Predictions of a model fitted to DFT for materials that may not exist (not first-principles results).

cubic ZnS (110) covered by CaS (100) by ML-r2SCAN+rVV10 with HSE06 band edges -> Ev(CaS) - Ev(ZnS) 0.1 eV
monoclinic Fe2IrICl11 [No. 15] by ML-r2SCAN+U+rVV10 -> formation enthalpy -0.7 eV atom⁻¹
amorphous H73K27 oxide by ML-r2SCAN with HSE06's shift (remark: a learned potential made the glass; this method failed a lab check) -> estimated band gap energy by the Tauc method 5.3 eV
orthorhombic Y2Pt3Si [No. 26], (100) surface by ML-DFT (r2SCAN) -> workfunction 3.0 eV